formula  space group  functional  elastic modulus c13 [GPa]
triclinic SmVSe₄  P1̄  ML-r2SCAN+rVV10  18
H17C15BrN4O6  C2/c  ML-r2SCAN+rVV10  13
tetragonal CaTaOs₂  P4/mmm  ML-DFT (r2SCAN)  85
TiWAs  P-62m  ML-DFT (r2SCAN)  142
orthorhombic Tc₄AlSbO  Cmcm  ML-r2SCAN+rVV10  155
orthorhombic TmZn₂  Imma  ML-DFT (r2SCAN)  51
tetragonal Cu₆SnAs  P4/mmm  ML-DFT (r2SCAN)  103
orthorhombic Y₃PtIr₂Zn₃  Cmcm  ML-DFT (r2SCAN)  102
orthorhombic Y₁₆Bi₂P₃C₃Se₈  Cmmm  ML-r2SCAN+rVV10  52
Y2Zn5In12Ag5  Immm  ML-DFT (r2SCAN)  50
monoclinic Nb₃Mn₈Pd  Cm  ML-DFT (r2SCAN)  43
tetragonal Sc₅Ru₄Zn  P4/mmm  ML-DFT (r2SCAN)  83